formula, symmetry, theory, largest harvesting figure [GPa]
Y2CuSbO5, Ima2, ML-r2SCAN meta-GGA, 5.9
potassium silicide (KSi), "P212121, orthorhombic", ML-r²SCAN+rVV10 and r²SCAN, 0.4
Ca4LaNb2B3O15, Cm, ML-r2SCAN meta-GGA, 4.2
TaHfMnO6, "P42nm, tetragonal", ML-r²SCAN+U and HSE06, 0.4
Y3Fe2CoO9, P2, ML-r2SCAN meta-GGA, 2.7
TiBiAsO6, "P312, trigonal", ML-r2SCAN meta-GGA, 3.4
Hg3Al4La2O12, "P21, monoclinic", ML-r2SCAN meta-GGA, 2.3
AlGeAsSe, P3m1, ML-r²SCAN+rVV10 and r²SCAN, 0.3
CoGa2Se4, I-4, ML-r²SCAN and PBEsol+U, 0.1
Cs2Cl3, "Cmc21, orthorhombic", ML-r²SCAN+rVV10 and r²SCAN, 0.8
bismuth sulfochloride (BiSCl), "P63mc, hexagonal", ML-r²SCAN+rVV10 and r²SCAN, 0.6
TiFeLaMgO6, "Pc, monoclinic", ML-r²SCAN+U and HSE06, 0.8
gallium tantalate (GaTaO4), "Pnc2, orthorhombic", ML-r2SCAN meta-GGA, 16.2
HgMgK2I6, "P1, triclinic", ML-r²SCAN+rVV10 and r²SCAN, 0.9
SnCs, "P212121, orthorhombic", ML-r²SCAN+rVV10 and r²SCAN, 0.1
Ta6Ba4O19, "P31, trigonal", ML-r2SCAN meta-GGA, 1.8
AgYO2, "P-421m, tetragonal", ML-r2SCAN meta-GGA, 0.2
SrB4Se7, Pmn21, ML-r²SCAN+rVV10 and r²SCAN, 0.6
Cr2NiO7, Fmm2, ML-r2SCAN meta-GGA, 1.4
InCr3B4O12, "R32, rhombohedral", ML-r²SCAN+U and HSE06, 3.6
Mg3TiO8, "C2, monoclinic", ML-r²SCAN+U and HSE06, 4.3
Co2NbYSb2, "Pmn21, orthorhombic", ML-r2SCAN meta-GGA, 3.0
MgAl2P2O8F2, "P212121, orthorhombic", ML-r2SCAN meta-GGA, 1.1
SrBaSF2, "P3m1, trigonal", ML-r2SCAN meta-GGA, 1.5